| Compound | Symmetry | Theory | Clamped-ion dielectric permittivity ε(∞) |
|---|---|---|---|
| SrScRhS4 | P-1 | ML-DFT-HSE06 | 7.06 |
| Ca3Mg3O18Te2W2 | C2 | ML-r2SCANh | 3.37 |
| Ga2SeS2 | I41md | ML-DFT-HSE06 | 5.00 |
| Mn15NiO37Pr7 | P1 | ML-r2SCAN+U+rVV10 and HSE06 | 5.96 |